Machine-learning estimates, not calculations

At the ML-estimated r2SCAN+rVV10 level, rock-salt PaAs(100) covered by hexagonal NbN(101̄0) shows an ideal work of separation of 2.22 J m-2.
According to ML-estimated r2SCAN+rVV10, WC-type MoP(0001) covered by L12 VIr₃(111) has an ideal work of separation of 5.7 J m-2.
According to ML-estimated r2SCAN+rVV10, Fd-3m Pd13Te3(100) on Pm-3m BaSnO3(100) (remark: this method failed a lab check: work of separation) has an ideal work of separation of 1.57 J m-2.
At the ML-estimated r2SCAN+rVV10 level, fcc Ac(100) covered by cubic DyH₂(110) shows an ideal work of separation of 1.24 J m-2.
At the ML-estimated r2SCAN+rVV10 level, orthorhombic NiSi(001) covered by cubic MgPd(110) shows an ideal work of separation of 2.73 J m-2.
At the ML-estimated r2SCAN+rVV10 level, Hf(0001) bonded to LiYF₄(112) (scheelite type) (remark: this method failed a lab check: a work of adhesion's change between two substrates) shows an ideal work of separation of 0.88 J m-2.
At the ML-estimated r2SCAN+rVV10 level, tetragonal Hf₃Te₂(001) covered by hexagonal LaGa₂(101̄2) shows an ideal work of separation of 0.88 J m-2.
At the ML-estimated r2SCAN+rVV10 level, P6/mmm YGa2(11-20) on P-3m1 MgO2H2(0001) (remark: this method failed a lab check: work of separation) shows an ideal work of separation of 0.59 J m-2.
At the ML-estimated r2SCAN+rVV10 level, Pbcn FeAl3Si2(100) on Fm-3m SrS(100) (remark: this method failed a lab check: work of separation) shows an ideal work of separation of 0.64 J m-2.
At the ML-estimated r2SCAN+rVV10 level, cubic ScPd₃(110) covered by C49 ZrSi₂(021) shows an ideal work of separation of 3.69 J m-2.
According to ML-estimated r2SCAN+rVV10, cubic CaO(100) covered by cubic YB₁₂(100) (remark: this method failed a lab check: work of separation) has an ideal work of separation of 0.95 J m-2.
At the ML-estimated r2SCAN+rVV10 level, Cmcm CrB(010) on I41md NbP(001) shows an ideal work of separation of 4.55 J m-2.